Crystal & Space group & System & Theory & Remark & Result \\
\hline
monoclinic BiB$_3$O$_6$ & P2$_1$/c & Sn$_\text{Bi}$ defect & ML-DD-RSH-CAM & further charges may be stable & transition level above valence band (0/-1) 3.0 eV \\
cubic ZnSe (110) with an orthorhombic BiInO$_3$ (110) overlayer & - & - & ML-r2SCAN+rVV10 & this method failed a lab check & work of separation 0.9 J/m² \\
InAs/Al$_{0.9375}$Ga$_{0.0625}$As$_{0.8125}$Sb$_{0.1875}$, (001) orientation, at the in-plane lattice constant of GaAs & - & - & ML-HSE06 with spin–orbit coupling & this method failed a lab check & hole barrier from the first layer into the second 0.5 eV \\
GeO2 & P3121 & As on Ge's site & ML-r2SCAN with HSE06 band edges & further charges may be stable & transition level above valence band (+1/0) 4.2 eV \\
tetragonal Mn$_3$Ga (001) with a cubic NaF (100) overlayer & - & - & ML-r2SCAN+rVV10 & this method failed a lab check & work of separation 0.6 J/m² \\
Ba0.5Ca0.5HfO3/SrHf0.5Ge0.5O3 on SrSnO3(001) & - & - & an ML model of a dielectric-dependent hybrid with spin–orbit coupling & this method failed a lab check & electron barrier from the first layer into the second 0.8 eV \\
monoclinic Sr$_6$Au$_3$Zn intermetallic & P2$_1$/m & (1 0 0) surface & ML-DFT (r2SCAN) & - & surface energy 0.5 J/m² \\
a-Se$_{50}$Ti$_{42}$Ge$_8$ & - & - & ML-DFT (r2SCAN) & a learned potential made the glass & static dielectric constant 20 \\
cubic Cu$_3$Au (100)/cubic HfO$_2$ (111) Schottky contact & - & - & ML-r2SCAN+rVV10 with HSE06 band edges & this method failed a lab check & electron barrier 1.6 eV \\
amorphous Nb0.8Hf0.2O1.6 on 4H-SiC & - & - & ML-r2SCAN with hybrid band edges & a learned potential made the glass; this method failed a lab check & electron barrier -0.4 eV \\
W & Im-3m & dilute La solute & ML-DFT (r2SCAN) & - & heat of solution from its element 4.8 eV \\
monoclinic BaAlH$_4$I(1 1 1) slab & C2/m & - & ML-DFT (r2SCAN) & - & surface energy 0.2 J/m² \\